Surrogate-model predictions

CuS (0001) [P63/mmc]/SrSn (010) [Cmcm]
functional: surrogate r2SCAN+rVV10
work of separation: 1.59 J/m²

F-43m AlAs(110) on Pnma LaScO3(001)
functional: surrogate r2SCAN+rVV10
work of separation: 1.96 J/m²

Cr2AlC (0001) [P63/mmc]/SnO2 (101) [P42/mnm]
functional: surrogate r2SCAN+rVV10
remark: this method failed a lab check: work of separation
work of separation: 3.8 J/m²

Pd (111)/CaMoO4 (001) (scheelite type) interface
functional: surrogate r2SCAN+rVV10
remark: this method failed a lab check: a work of adhesion's change between two substrates
work of separation: 0.76 J/m²

CuAl2 (110) [I4/mcm]/Ca4P2O (101) [I4/mmm]
functional: surrogate r2SCAN+rVV10
remark: this method failed a lab check: work of separation
work of separation: 1.4 J/m²

Ca (100) [Fm-3m]/Ru2B3 (10-12) [P63/mmc]
functional: surrogate r2SCAN+rVV10
work of separation: 2.68 J/m²

In (101) [I4/mmm]/TlInTe2 (100) [I4/mcm]
functional: surrogate r2SCAN+rVV10
remark: this method failed a lab check: work of separation
work of separation: 0.4 J/m²

W (100) [Im-3m]/ZnF2 (100) [P42/mnm]
functional: surrogate r2SCAN+rVV10
remark: this method failed a lab check: work of separation
work of separation: 2.27 J/m²

Ta2B (001) [I4/mcm]/Nb (111) [Im-3m]
functional: surrogate r2SCAN+rVV10
work of separation: 4.68 J/m²

Fd-3m YNi2(111) on P-4m2 AlInAs2(001) [zincblende (100)]
functional: surrogate r2SCAN+rVV10
remark: this method failed a lab check: work of separation
work of separation: 3.01 J/m²

Sc2C (0001) [P-3m1]/BaMoO4 (101) [I41/a]
functional: surrogate r2SCAN+rVV10
remark: this method failed a lab check: work of separation
work of separation: 1.77 J/m²

TaSi2 (0001) [P6422]/CaZrO3 (010) [Pnma]
functional: surrogate r2SCAN+rVV10
remark: this method failed a lab check: work of separation
work of separation: 1.81 J/m²

NiSb2 (010) [Pnnm]/Nb3Au (110) [Pm-3n]
functional: surrogate r2SCAN+rVV10
work of separation: 2.9 J/m²

Ba3MgNb2O9 (01-11) [P-3m1]/BaCu2O2 (001) [I41/amd]
functional: surrogate r2SCAN+rVV10
work of separation: 2.29 J/m²

Rh (100) [Fm-3m]/CuAu (101) [P4/mmm]
functional: surrogate r2SCAN+rVV10
work of separation: 3.58 J/m²

Ta5Si3 (110) [I4/mcm]/CuPN2 (110) [I-42d]
functional: surrogate r2SCAN+rVV10
remark: this method failed a lab check: work of separation
work of separation: 3.39 J/m²